1. Ag2TiO3 (Pnma): ML-r2SCAN r²SCAN energy gap without spin-orbit interaction 1.5 eV
2. SrZrSe3 (C2/m): ML-r2SCAN r²SCAN energy gap without spin-orbit interaction 0.8 eV